At the ML-DD-RSH-CAM level, a Fe$_{\mathrm{Al}}$ center in monoclinic ordered AgAlTe$_{0.5}$S$_{1.5}$ in C2 (remark: further charges may be stable) shows an acceptor level (0/-) above E$_{v}$ of 1.23 eV.
At the ML-r2SCAN+rVV10 with HSE06 band edges level, Br on S's site in CsZnNpS3 in Cmcm (remark: further charges may be stable) shows an acceptor level (0/-) above E$_{v}$ of 1.87 eV.
At the ML-HSE level, a Ti$_{\mathrm{Hf}}$ center in monoclinic Cu$_{2}$HfTe$_{3}$ in C2/m (remark: further charges may be stable) shows an acceptor level (0/-) above E$_{v}$ of 0.21 eV.
According to ML-HSE, a Br$_{\mathrm{O}}$ center in cation-ordered rock-salt trilithium niobate (remark: further charges may be stable) has an acceptor level (0/-) above E$_{v}$ of 4.77 eV.